# Predictions of a model fitted to DFT for materials that may not exist (not first-principles results)

With ML-r²SCAN+rVV10, we obtain for P63/mmc WS2(0001) on P3121 Te(10-10) (remark: this method failed a lab check) a work of separation of 0.3 J/m². Calculations on orthorhombic AgCuS(010) with a tetragonal CoPt(001) overlayer with ML-r²SCAN+rVV10 (remark: this method failed a lab check) yield a work of separation of 2.5 J/m². Calculations on cubic NdB6(111) with a hexagonal Tm(0001) overlayer with ML-r²SCAN+rVV10 (remark: this method failed a lab check) yield a work of separation of 2.8 J/m². Calculations on P4/nmm Ta2Se(001) on R-3m Ba2NF(10-14) with ML-r²SCAN+rVV10 (remark: this method failed a lab check) yield a work of separation of 0.6 J/m². With ML-r²SCAN+rVV10, we obtain for cubic NbN(100) with a cubic TiN(100) overlayer (remark: this method failed a lab check) a work of separation of 2.6 J/m². With ML-r²SCAN+rVV10, we obtain for tetragonal ZrSiO4(110) with a cubic LiCl(100) overlayer (remark: this method failed a lab check) a work of separation of 0.5 J/m². Calculations on SiC(110) [F-43m] with an orthorhombic YScO3(110) overlayer with ML-r²SCAN+rVV10 (remark: this method failed a lab check) yield a work of separation of 2.6 J/m². With ML-r²SCAN+rVV10, we obtain for SiC(110) [F-43m] with a cubic K2O(110) overlayer (remark: this method failed a lab check) a work of separation of 1.9 J/m². With ML-r²SCAN+rVV10, we obtain for orthorhombic Sr2Sn(001) with a hexagonal BaAgSb(10-10) overlayer (remark: this method failed a lab check) a work of separation of 0.9 J/m². Calculations on Fm-3m Pt(100) on Pnnm RuP2(010) with ML-r²SCAN+rVV10 (remark: this method failed a lab check) yield a work of separation of 3.6 J/m². With ML-r²SCAN+rVV10, we obtain for cubic GaN(110) with a cubic Ca(110) overlayer (remark: this method failed a lab check) a work of separation of 2.1 J/m². With ML-r²SCAN+rVV10, we obtain for cubic MgAu(110) with a trigonal PtTe2(0001) overlayer (remark: this method failed a lab check) a work of separation of 0.9 J/m². Calculations on cubic GaSb(110) with a tetragonal Ti2N(110) overlayer with ML-r²SCAN+rVV10 (remark: this method failed a lab check) yield a work of separation of 2.9 J/m². Calculations on rhombohedral TlBiTe2(01-12) with a trigonal PtTe2(0001) overlayer, coincidence cell 3 with ML-r²SCAN+rVV10 (remark: this method failed a lab check) yield a work of separation of 0.4 J/m². With ML-r²SCAN+rVV10, we obtain for hexagonal WS2(0001) with a trigonal HfS2(0001) overlayer (remark: this method failed a lab check) a work of separation of 0.3 J/m². Calculations on monoclinic NdSe2(100) with a cubic ThRh3(100) overlayer with ML-r²SCAN+rVV10 (remark: this method failed a lab check) yield a work of separation of 2.5 J/m². With ML-r²SCAN+rVV10, we obtain for hexagonal MoTe2(0001) with a cubic AlSb(110) overlayer (remark: this method failed a lab check) a work of separation of 0.2 J/m². With ML-r²SCAN+rVV10, we obtain for cubic LaAlO3(110) with an orthorhombic ZnSiN2(010) overlayer (remark: this method failed a lab check) a work of separation of 2.2 J/m². Calculations on InSe(0001) [P6_3/mmc] with a cubic YH2(110) overlayer with ML-r²SCAN+rVV10 (remark: this method failed a lab check) yield a work of separation of 1.1 J/m². With ML-r²SCAN+rVV10, we obtain for tetragonal Cu2ZnGeTe4(100) with a cubic BaF2(110) overlayer, coincidence cell 2 (remark: this method failed a lab check) a work of separation of 0.2 J/m². Calculations on Pnma Ni2Ge(001) on R3m GeTe(11-20), fit 2 with ML-r²SCAN+rVV10 (remark: this method failed a lab check) yield a work of separation of 2.0 J/m². Calculations on cubic C(111) with a tetragonal MnF2(101) overlayer with ML-r²SCAN+rVV10 (remark: this method failed a lab check) yield a work of separation of 2.2 J/m². Calculations on F-43m ZnSe(110) on P4/nmm BiOF(001) with ML-r²SCAN+rVV10 (remark: this method failed a lab check) yield a work of separation of 0.4 J/m². Calculations on monoclinic TaSb2(10-1) with a 4H SiC(0001)A overlayer with ML-r²SCAN+rVV10 (remark: this method failed a lab check) yield a work of separation of 2.2 J/m².